Estimated by a model fitted to DFT

surrogate DFT-HSE06 gives the complex formed by calcium replacing hafnium and iron replacing hafnium in baddeleyite-type hafnium oxide a complex binding energy (> 0 is attractive) for Ca_Hf (q = 0) + Fe_Hf (q = -1) ⇌ (Ca_Hf–Fe_Hf) (q = -1) of 0.83 eV.